# Output of a DFT surrogate for known or invented materials

Y<sub>4</sub>P<sub>3</sub>Se (No. 65) was studied in ML-r²SCAN+rVV10, where its reflectivity at 650 nm equals 24.0 %.
Sc<sub>3</sub>PtP<sub>3</sub> (No. 12) was studied in ML-r2SCAN, where its reflectivity at 650 nm equals 43.1 %.
Within ML-r2SCAN, Pt<sub>5</sub>PdGe (No. 123) is found to have a reflectivity at 650 nm of 67.1 %.
Within ML-r2SCAN, LaC (No. 129) is found to have a reflectivity at 650 nm of 48.7 %.
Within ML-r2SCAN, Pd<sub>9</sub>Au<sub>2</sub>Sn (No. 123) is found to have a reflectivity at 650 nm of 66.2 %.
Ti<sub>2</sub>Nb<sub>3</sub>Si<sub>4</sub> (No. 14) was studied in ML-r2SCAN, where its reflectivity at 650 nm equals 52.4 %.
Within ML-r2SCAN, W<sub>5</sub>Ru<sub>6</sub>Cu (No. 71) is found to have a reflectivity at 650 nm of 63.5 %.
Ca<sub>2</sub>MgZrTiInAu<sub>2</sub> (No. 6) was studied in ML-r2SCAN, where its reflectivity at 650 nm equals 53.9 %.
V<sub>4</sub>Os<sub>5</sub>Mg (No. 123) was studied in ML-r2SCAN, where its reflectivity at 650 nm equals 58.7 %.
Within ML-r2SCAN, Sc<sub>7</sub>BrS<sub>5</sub> (No. 63) is found to have a reflectivity at 650 nm of 64.7 %.
La<sub>12</sub>MgP<sub>24</sub>Ru<sub>39</sub> (No. 8) was studied in ML-r2SCAN, where its reflectivity at 650 nm equals 52.1 %.
LaRu<sub>4</sub>B<sub>4</sub> (No. 142) was studied in ML-r2SCAN, where its reflectivity at 650 nm equals 56.6 %.
Within ML-r2SCAN, YPd<sub>4</sub>Au<sub>7</sub> (No. 2) is found to have a reflectivity at 650 nm of 57.1 %.
CaMnCu<sub>4</sub>Al<sub>2</sub> (No. 123) was studied in ML-r2SCAN, where its reflectivity at 650 nm equals 67.9 %.
Within ML-r2SCAN, ZrTi3Re4Sn24 (R3) is found to have a reflectivity at 650 nm of 57.1 %.
TiPdAtZn (No. 216) was studied in ML-r2SCAN, where its reflectivity at 650 nm equals 43.2 %.
Within ML-r2SCAN, RhCu<sub>2</sub>Zn<sub>3</sub> (No. 123) is found to have a reflectivity at 650 nm of 72.2 %.
Ba2Ir (C2/m) was studied in ML-r2SCAN, where its reflectivity at 650 nm equals 40.4 %.
Ir<sub>2</sub>MoIn (No. 123) was studied in ML-r2SCAN, where its reflectivity at 650 nm equals 60.1 %.
Within ML-r2SCAN, Sr<sub>2</sub>Cu<sub>3</sub>Si<sub>5</sub> (No. 72) is found to have a reflectivity at 650 nm of 49.0 %.
Ti<sub>5</sub>Mn<sub>5</sub>Ag<sub>2</sub>Ru<sub>2</sub>Rh<sub>2</sub> (No. 166) was studied in ML-r2SCAN, where its reflectivity at 650 nm equals 56.5 %.
Nd3Mg3Cu4Pt8 (Fmm2) was studied in ML-r2SCAN, where its reflectivity at 650 nm equals 59.5 %.
Within ML-r2SCAN, TaMnGa (P63/mmc) is found to have a reflectivity at 650 nm of 54.8 %.
Ba<sub>13</sub>Zn<sub>3</sub>Pt<sub>2</sub>Au<sub>4</sub> (No. 8) was studied in ML-r2SCAN, where its reflectivity at 650 nm equals 61.0 %.